Estimated by a model fitted to DFT

ML-estimated HSE06 gives B on Hf's site next to I on O's site in monoclinic HfO2 (P21/c) a reaction energy gain for B_Hf(-1) + I_O(+1) → B_Hf–I_O(0) of 2.68 eV. ML-estimated HSE06 predicts that the nearest-neighbour configuration of the O_i defect and the Fe_i defect in 4H-SiC has a binding energy (positive if they attract) (between neutral defects) of 1.15 eV. estimated HSE06 predicts that a complex of a copper atom occupying an yttrium site and hafnium substituting for yttrium in cubic Y2O3 has a binding energy (positive if they attract) (between neutral defects) of 4.28 eV. ML-predicted HSE06 gives Fe at an interstitial site next to Mo at a site normally held by In in bixbyite In2O3 a binding energy, neutral complex from neutral partners of 0.27 eV. ML-HSE06 predicts that interstitial H next to interstitial vanadium (V, which isn't a vacancy) in monoclinic ZrO2 (P21/c) has an E_bind for H_i^+ + vanadium_i^0 → (H_i–vanadium_i)^+ (energy cost of separating the pair) of 0.61 eV. surrogate HSE06 predicts that N on O's site next to Se on O's site in cassiterite (SnO2) has a complex binding energy for total charge +3 of 1.82 eV. ML-predicted HSE06 gives the 1NN complex of Cd substituting for Al with Te at a site normally held by O in theta-Al2O3 (C2/m) a binding energy evaluated at the conduction band's bottom of 0.35 eV. surrogate HSE06 gives the 1NN complex of a single O atom replacing C with interstitial C in C (Fd-3m) a E_B (neutral) of 5.34 eV. surrogate HSE06 gives a nearest-neighbor pair of a Si vacancy and Ag replacing a Si atom in c-Si an energy gain upon Ag_Si(+1) + v_Si(0) → Ag_Si–v_Si(+1) of 3.01 eV. ML-estimated HSE06 gives one Ti atom in place of a host Ga atom directly beside P occupying one As site in zinc-blende GaAs (F-43m) a Fermi-level-dependent binding energy at the valence band's top of 0.02 eV. estimated HSE06 gives Al replacing a Ga atom next to Mn on the Zn site in crystalline InGaZnO4, with Ga and Zn ordered in rows a reaction energy gain for Al_Ga(0) + Mn_Zn(+2) → Al_Ga–Mn_Zn(+2) of 0.03 eV. estimated HSE06 predicts that the Mn_Hf substitutional defect immediately neighbouring the S-on-O substitution in Hf0.5Zr0.5O2 in hafnia's polar orthorhombic form, with Hf and Zr in alternate (001) planes has a defect-pair binding energy for Mn_Hf(-2) + S_O(0) → Mn_Hf–S_O(-2) of 0.78 eV. ML-HSE06 gives the N vacancy directly beside a single Re atom replacing Ga in wurtzite GaN (P63mc) a binding energy for Re_Ga(+3) + v_N(+1) → Re_Ga–v_N(+4) of -1.27 eV. ML-predicted HSE06 gives a complex of C on the B site and substitutional Sn on the B sublattice in hexagonal BN a neutral binding energy of 2.01 eV. ML-HSE06 gives a single Ca atom replacing Ga as a nearest neighbour of a single Co interstitial in β-Ga2O3 a binding energy with pair and constituents neutral of 4.01 eV. ML-HSE06 gives a nearest-neighbor pair of a C interstitial and Be substituting for Mo in 2H-MoS2 (P63/mmc) a complex binding energy, Be_Mo(-2) + C_i(+1) → Be_Mo–C_i(-1) of 3.42 eV. estimated HSE06 predicts that Cl on the O site paired with Si on the Zn site in wurtzite ZnO has a binding energy (positive if they attract) (between neutral defects) of -1.72 eV. ML-predicted HSE06 predicts that the N_i defect in the first coordination shell of the B-on-Si substitution in α-quartz SiO2 has a Fermi-level-dependent binding energy at the conduction band's bottom of -1.04 eV. ML-HSE06 predicts that the nearest-neighbour configuration of interstitial Cr and interstitial C in ZrSiO4 (I41/amd) has a E_B (neutral) of 2.35 eV. surrogate HSE06 predicts that an extra Li atom between lattice sites as a nearest neighbour of Hf at a site normally held by Al in wurtzite AlN (P63mc) has a binding energy (positive if they attract) (Fermi level at mid-gap) of -0.43 eV. ML-estimated HSE06 predicts that a complex of Y at a site normally held by Ge and C substituting for Ge at nearest-neighbour separation in rutile GeO2 has an association energy for C_Ge(+1) + Y_Ge(0) → C_Ge–Y_Ge(+1) of 1.43 eV. surrogate HSE06 gives B at a site normally held by In and the Mg-on-In substitution side by side in zinc-blende InP a binding energy in the neutral charge state of 0.02 eV. ML-HSE06 gives a nearest-neighbor pair of Ta in place of one W atom and Be replacing a W atom in 2H-WSe2 (P63/mmc) a complex binding energy with E_F at the conduction band's bottom of -1.27 eV. surrogate HSE06 gives Ti on Ca's site next to a vacancy of Ca in fluorite CaF2 a fixed-charge binding energy (q = +2) of 0.63 eV.